A fitted model's guesses for possibly hypothetical materials

compound; symmetry; case; theory; electron affinity χ [eV]
Mg3S2Se; Cc; (100) surface plane, from the bulk band edges; ML-HSE06 hybrid DFT; 2.8